Machine-learning estimates, not calculations

formula	functional	remark	work of separation [J/m²]
LiPb(101̄1) [R3̄m] on top of PaIr₃(100) [Pm3̄m]	estimated r2SCAN+rVV10	-	2.95
mercury polonide (110) [Fm3̄m] on top of TaIr₃(110) [Pm3̄m]	estimated r2SCAN+rVV10	-	2.96
calcium(111) [Fm3̄m] on top of dirhodium phosphide (111) [Fm3̄m]	estimated r2SCAN+rVV10	-	2.89
lead(111) [Fm3̄m] on top of Ni₃Sn₄(100) [C2/m]	estimated r2SCAN+rVV10	-	1.94
Ti₃AlN(100) [Pm3̄m] on top of rhodium(100) [Fm3̄m]	estimated r2SCAN+rVV10	-	5.14
rhodium(100) [Fm3̄m] on top of LaRh(001) [Cmcm]	estimated r2SCAN+rVV10	-	3.81
Cu₃Au(111) [Pm3̄m] on top of hafnium trisulfide (001) [P2₁/m]	estimated r2SCAN+rVV10	this method failed a lab check: work of separation	0.7
rubidium germanium iodide (100) [Pm3̄m] on top of barium calcium tungstate (110) [I4/m]	estimated r2SCAN+rVV10	-	0.87
P21 HfZrO4(10-2) [ferroelectric hafnia (210)] on Pnma Ca2SiO4(010)	estimated r2SCAN+rVV10	-	2.47
Fe(110) on Nb2O5(111) (B-type pentoxide structure)	estimated r2SCAN+rVV10	this method failed a lab check: a work of adhesion's change between two substrates	1.61
aluminum(110) [Fm3̄m] on top of magnesium ditelluride (110) [Pa3̄]	estimated r2SCAN+rVV10	this method failed a lab check: work of separation	1.09
titanium nitride (100) [Fm3̄m] on top of silver zinc tin sulfide (001) [I4̄2m]	estimated r2SCAN+rVV10	this method failed a lab check: work of separation	0.73
titanium diantimonide (101) [I4/mcm] on top of magnesium(101̄0) [P6₃/mmc]	estimated r2SCAN+rVV10	-	1.37
titanium monosilicide (001) [Pnma] on top of Sr₃GaN₃(0001) [P6₃/m]	estimated r2SCAN+rVV10	this method failed a lab check: work of separation	2.11
holmium(0001) [P6₃/mmc] on top of potassium peroxide (110) [Cmce]	estimated r2SCAN+rVV10	this method failed a lab check: work of separation	2.88
lithium selenide (111) [Fm3̄m] on top of RbLaO₂(0001) [R3̄m]	estimated r2SCAN+rVV10	-	0.25